| compound | theory | interfacial energy γ [J/m²] |
|---|---|---|
| NbSi$_2$–diamond(110) interface | ML-DFT-r2SCAN | 4.20 |
| LaGa2 on AlAs(001) | ML-DFT-r2SCAN | 0.04 |
| NiAs–SiGe(100) interface | ML-DFT-r2SCAN | 0.76 |
| Ti$_2$AlC–Si(111) interface, with H segregated at the interface | ML-DFT-r2SCAN | -0.52 |